crystal & symmetry & case & theory & remark & result \\
\hline
cubic TaN(100)/CdP$_2$(100) interface & - & - & ML-r2SCAN+rVV10 & this method failed a lab check & work of interfacial separation 1.11 J/m2 \\
Re & P63/mmc & dilute Ga solute & ML-DFT (r2SCAN) & - & heat of solution ΔH$_{sol}$ from the pure element 0.36 eV \\
Ba3AuP & P21/m & - & ML-DFT (r2SCAN) & - & plasma energy ħω_p (r2SCAN) 1.42 eV \\
Cu$_3$B$_7$O$_{13}$Cl & P1 & - & ML-DFT (r2SCAN) & - & E$_{form}$ -2.07 eV atom⁻¹ \\
FrScS$_2$ & R-3m & - & ML-r2SCAN+rVV10 & - & E$_{form}$ -1.97 eV atom⁻¹ \\
Pt2Ge on AlN(0001) & - & - & ML-r2SCAN with HSE06 band edges & this method failed a lab check & n-type Schottky barrier 3.07 eV \\
NaMnHTe & P4$_2$mc & - & ML-DFT (r2SCAN) & - & high-frequency dielectric constant ε$_∞$ (r2SCAN) 5.62 \\
C$_{14}$B$_8$S$_2$ & P2$_1$/c & - & ML-r2SCAN+rVV10 & - & m$_h$ 0.68 m_e \\
Nb$_2$Al$_3$Ga$_2$Fe$_3$B$_6$ & C2/m & - & ML-DFT (r2SCAN) & - & electron-phonon resistivity at 300 K 46.2 micro-ohm cm \\
SrCdAl$_3$ & I-4m2 & - & ML-DFT (r2SCAN) & - & bulk elastic modulus 57 GPa \\
disilver sulfate & C2/m & temp. 300 K & ML-DFT (r2SCAN) & - & isotopically pure lattice thermal conductivity 0.98 W/mK \\
Mg$_8$Be$_8$Sn$_{16}$P$_{31}$N & P1 & (110)-oriented surface & ML-DFT (r2SCAN) & - & surface formation energy 0.86 J/m2 \\